# ML estimates for materials that may not exist (not calculations)

With ML-HSE06+SOC, we obtain for In0.75Ga0.25P/AlP0.625Sb0.375 on GaAs(001) (remark: this method failed a lab check) a CBM of AlP0.625Sb0.375 relative to In0.75Ga0.25P of 0.06 eV. Calculations on the interface of CdxMg1−xS (x = 0.0625) with Al0.75Ga0.25As0.4375Sb0.5625, coherently strained to (001)-oriented GaAs with ML-HSE06+SOC (remark: this method failed a lab check) yield a CBM of Al0.75Ga0.25As0.4375Sb0.5625 relative to Cd0.0625Mg0.9375S of -0.12 eV. With ML-HSE06+SOC, we obtain for In0.1875Al0.4375Ga0.375As0.375Sb0.625/Al0.125Ga0.875As0.125Sb0.875 on InAs(001) (remark: this method failed a lab check) a CBM of Al0.125Ga0.875As0.125Sb0.875 relative to In0.1875Al0.4375Ga0.375As0.375Sb0.625 of -0.06 eV. With ML-HSE06+SOC, we obtain for the interface of InxGa1−xSb (x = 0.4375) with HgxZn1−xTe (x = 0.0625), coherently strained to (001)-oriented Al0.625Ga0.375Sb (remark: this method failed a lab check) a CBM of Hg0.0625Zn0.9375Te relative to In0.4375Ga0.5625Sb of 0.65 eV.